Pr₀.₇Zr₀.₃O₁.₂N₀.₃/GaN gate stack | ML-r²SCAN with hybrid band edges (remark: a learned potential made the glass; this method failed a lab check; 4f levels left out) | band offset CBM(insulator) − CBM(semiconductor): 1.17 eV
junction between LaAl₀.₂₅In₀.₇₅O₃ and AgTaO₃, pseudomorphic on NaSbO₃(001) | an ML model of a dielectric-dependent hybrid + SOC (remark: this method failed a lab check) | band offset VBM(first layer) − VBM(second layer): -0.42 eV